Estimated by a model fitted to DFT

Q: What does ML-predicted r2SCAN+rVV10 give for R-3 Zn2SiO4(11-20) on R-3 ZnTiO3(10-14)?
A: The work of separation is 1.45 J/m².

Q: What does ML-predicted r2SCAN+rVV10 give for Al(001) on TiO2(101) (rutile structure) (remark: this method failed a lab check: a work of adhesion's change between two substrates)?
A: The work of separation is 1.36 J/m².

Task: estimate the ML-predicted r2SCAN+rVV10 result for tin (101) on an aluminum phosphide (111)B substrate (remark: this method failed a lab check: work of separation).
Answer: work of separation 1.02 J/m²

Q: What does ML-predicted r2SCAN+rVV10 give for PtTe (0001) on a silicon ditelluride (10-10) substrate?
A: The work of separation is 0.33 J/m².

Q: What does ML-predicted r2SCAN+rVV10 give for Ta(110) on C(110) (diamond structure) (remark: this method failed its lab check)?
A: The work of separation is 6.03 J/m².

Task: estimate the ML-predicted r2SCAN+rVV10 result for copper (100) on an YPd$_{3}$ (110) substrate.
Answer: work of separation 3.19 J/m²

Task: estimate the ML-predicted r2SCAN+rVV10 result for I-4 Ti3Ge(110) on Cmcm Pd3S(001).
Answer: work of separation 3.55 J/m²

Q: What does ML-predicted r2SCAN+rVV10 give for Ti$_{2}$AlN (0001) on a cuprous chromite (1-102) substrate (remark: this method failed a lab check: work of separation)?
A: The work of separation is 3.93 J/m².

Q: What does ML-predicted r2SCAN+rVV10 give for Sb$_{2}$Te (0001) on an YAg (110) substrate?
A: The work of separation is 1.74 J/m².

Task: estimate the ML-predicted r2SCAN+rVV10 result for TaIr$_{3}$ (111) on a NbIr$_{3}$ (110) substrate.
Answer: work of separation 5.19 J/m²

Q: What does ML-predicted r2SCAN+rVV10 give for Nb$_{3}$B$_{2}$ (100) on a trinickel phosphide (110) substrate?
A: The work of separation is 3.81 J/m².

Q: What does ML-predicted r2SCAN+rVV10 give for zirconium disilicide (010) on a cesium hexachloroplumbate(IV) (100) substrate (remark: this method failed a lab check: work of separation)?
A: The work of separation is 0.63 J/m².